Estimates for ideal, clean interfaces

## P-3m1 CaI$_{2}$(0001)/Pnma BaCu$_{2}$S$_{2}$(001) interface
estimated r2SCAN+rVV10 results
work of interfacial separation: 0.3 J/m^2

## Pm-3m TbHg(111)/P-3m1 CaMg$_{2}$Sb$_{2}$(0001) interface
estimated r2SCAN+rVV10 results
remark: this method failed a lab check: work of separation
work of interfacial separation: 1.3 J/m^2

## P-6m2 MoC(10-10)/P6$_{3}$/mmc Ti$_{2}$AlN(0001) interface
estimated r2SCAN+rVV10 results
work of interfacial separation: 6.5 J/m^2

## Cmcm YGe$_{3}$(010)/P4$_{2}$/nmc ZrO$_{2}$(001) interface
estimated r2SCAN+rVV10 results
remark: this method failed a lab check: work of separation
work of interfacial separation: 1.5 J/m^2

## P4/nmm InBi(001) on Fm-3m ThGe(100)
estimated r2SCAN+rVV10 results
work of interfacial separation: 0.8 J/m^2

## P4/mmm MnGa(001) on P63/mmc Re(10-10)
estimated r2SCAN+rVV10 results
work of interfacial separation: 4.6 J/m^2

## Ce(111) on BeO(10−10) (wurtzite structure)
estimated r2SCAN+rVV10 results
remark: this method failed a lab check: a work of adhesion's change between two substrates
work of separation (WoS): 1 J/m^2

## CeO$_{2}$(111) covered by Os(0001)
estimated r2SCAN+rVV10 results
remark: this method failed a lab check: a work of adhesion's change between two substrates
work of separation (WoS): 2.1 J/m^2